These calculated values have been blurred a little, so none is exact.

In the approximate DFT (r2SCAN) description of As migration by the interstitial mechanism in La2O3 (P-3m1, hexagonal, charge -1) (remark: The lowest form's or the saddle's largest moves, in the smaller cell and then in HSE06, add up to over 0.8 Å, so HSE06's value is less sure), the 3D migration energy E_m (upper bound) is 1.8 eV.
Applied to tantalum interstitial migration in polar orthorhombic hafnia (doubly positive, unpaired electrons: 1) (remark: r2SCAN's barrier changed by +0.33 eV from the smaller supercell to the larger, so it may not be converged in the cell's size), approximate DFT (r2SCAN) gives the (0 1 0) in-plane migration barrier (upper bound) as 2.81 eV.
Our approximate DFT (r2SCAN) estimate of the 3D migration energy E_m (upper bound) for tungsten interstitial migration in orthorhombic yttrium trifluoride (doubly positive, unpaired electrons: 2) is 2.5 eV.
The approximate DFT (r2SCAN) data give the 3D migration energy E_m (upper bound) for silver interstitial migration in wurtzite beryllia (singly positive) (remark: In r2SCAN a form with the displaced host atom further from the guest, or the host further rearranged, lies up to 0.2 eV below the lowest compact form) as 1.08 eV.
For the 3D migration energy E_m (upper bound) for vacancy-mediated chromium diffusion on the titanium sublattice in C54 titanium disilicide, the approximate DFT (r2SCAN) value is 4.2 eV.
At the approximate DFT (r2SCAN) level, the 3D migration energy E_m (upper bound) for vacancy-mediated fluorine diffusion on the oxygen sublattice in polar orthorhombic hafnia (triply positive) (remark: The guest and the vacancy have formal charges of one sign, so they may repel, and be kept together only by the definition) is about 1.31 eV.
The approximate DFT (r2SCAN) result for the (0 1 0) in-plane migration barrier (upper bound) of Li migration by the interstitial mechanism in HfZrO4 (Pc, ordered ferroelectric, charge +1) is 1.92 eV.
At the approximate DFT (r2SCAN) level, the 3D migration energy E_m (upper bound) for vacancy-mediated fluorine diffusion on the oxygen sublattice in β-gallium(III) oxide (singly positive) is about 3.6 eV.
Note that the approximate DFT (r2SCAN) 3D migration energy E_m (upper bound) for vacancy-mediated gallium diffusion on the aluminum sublattice in θ-aluminum oxide (triply negative) is about 2.91 eV.
When silicon interstitial migration in θ-aluminum oxide (net charge 0) is treated with approximate DFT (r2SCAN), the (1 0 0) in-plane migration barrier (upper bound) is about 3.4 eV.
The table lists the approximate DFT (r2SCAN) 3D migration energy E_m (upper bound) for silver interstitial migration in rutile titania (doubly positive, unpaired electrons: 1) (remark: The test that the top is a first-order saddle didn't settle) as about 1.22 eV.
Within approximate DFT (r2SCAN), the 3D migration energy E_m (upper bound) for titanium interstitial migration in 4H-silicon carbide (doubly positive, unpaired electrons: 2) comes to 3.65 eV.
For the 3D migration energy E_m (upper bound) for vacancy-mediated germanium diffusion on the gallium sublattice in wurtzite gallium(III) nitride (doubly negative), the approximate DFT (r2SCAN) value is about 3.78 eV.
